Values estimated by a neural network for real and hypothetical materials (not calculations):

Compound, Method, Remark, n-type Schottky barrier height [eV]
"I4/mmm ZrAl3(001) on P4/nmm LaCuOS(100), fit 4", ML-r²SCAN+rVV10 with HSE06 band edges, this method failed a lab check, 1.28
t-ZrO2(001) with a cubic Laves phase YPt2(110) overlayer, ML-r²SCAN+rVV10 with HSE06 band edges, this method failed a lab check, 1.33
cubic BaTe(100) with a cubic MgAu(110) overlayer, ML-r²SCAN+rVV10 with HSE06 band edges, this method failed a lab check, 0.53
Pbcn W2C(010) on R-3c TeO3(0001), ML-r²SCAN+rVV10 with HSE06 band edges, this method failed a lab check, -0.21